Machine-learning estimates, not calculations

surrogate r2SCAN+rVV10 run on Im3̄m Li(110)/P6/mmm BaAg₅(112̄1) finished: work of separation = 1.4 J/m²
surrogate r2SCAN+rVV10 run on Pm3̄n Mo₃Ga(100)/Pnma Co₂Si(100) finished: work of separation = 5 J/m²